ML estimates for known or invented materials (not calculations)

ML-DFT-r2SCAN gives the PdZrO4 (010) surface [P2/c, no. 13] a height of occupied surface states above the valence-band maximum (VBM) of 0.209 eV.